A fitted model's guesses

compound & space group & functional & result \\
\hline
NaAg$_{2}$InCl$_{6}$ & #146 & ML-r2SCAN shifted to the HSE06 gap & E$_{onset}$ (direct absorption, α = 10/μm) 4.78 eV \\
TaGa16Ir20Pd3 & R3m & ML-r2SCAN & hyperbolic spectral bandwidth Δ(ħω) 0.000 eV \\
Mg$_{6}$V$_{2}$S$_{9}$ & #162 & ML-PBE0 & magnetic energy difference ΔE = E$_{other}$ − E$_{FM}$ (lowest-energy other order) -8 meV per magnetic atom \\
Ba$_{3}$Sr$_{3}$Si$_{8}$S$_{12}$ & #1 & ML-r2SCAN + SOC & spin-splitting coefficient α for conduction electrons 0.0647 eV Å \\
Ca$_{3}$Si$_{2}$P$_{2}$N$_{2}$ & #164 & ML-r2SCAN + SOC & spin-splitting coefficient α for conduction electrons 0.0000 eV Å \\
Ti3AlN & Cmmm & ML-r2SCAN & Im ε$_{inter}$ at ħω = 2 eV 20.7 \\
Y$_{2}$TiIr$_{3}$ & #194 & ML-r2SCAN & bulk-to-shear modulus ratio 2.85 \\
Tl$_{2}$GaCl$_{5}$ & #63 & ML-r2SCAN shifted to the HSE06 gap & E$_{onset}$ (direct absorption, α = 1/μm) 4.73 eV \\